Properties predicted by machine learning for real and hypothetical materials (not simulated directly)

With ML-r2SCAN meta-GGA, we obtain for Cs₂BF₅ in Cmcm, #63 a hole mass of 16.6 m_e.
With ML-r²SCAN+rVV10, we obtain for the MnP-type PdSi(111)/Ag(001) interface (remark: this method failed a lab check) a work of separation of 2.15 J/m².
Calculations on LaYTe₂ (lanthanum yttrium telluride) in R3m, #160 with ML-r²SCAN+rVV10 yield a predicted band gap of 0.00 eV.
With ML-r²SCAN+rVV10 with HSE06 band edges, we obtain for a hexagonal LiPd(101̄1) contact to α-BiNbO₄(010) (remark: this method failed a lab check) an electron barrier of 0.87 eV.
Calculations on two-layer TaFeTe₄ with ML-r²SCAN+rVV10 (remark: this method failed a lab check) yield a work of separation of 0.360 J/m².
Calculations on Sr3Co3O8 in Cm with ML-r²SCAN+U (remark: without LO-TO splitting) yield a top optical phonon of 668 cm-1.
With ML-r²SCAN with HSE06 band edges, we obtain for Cu on Y's site in Y3LaO6 in R-3 (in the growth that favours it most) (remark: further charges may be stable) a formation energy with Fermi level in mid gap of 1.26 eV.
Calculations on the (112̄) surface plane of CsDyW₂O₈ (cesium dysprosium tungsten oxide) in C2/c, #15 with ML-r²SCAN+rVV10 yield a surface energy of 0.84 J/m2.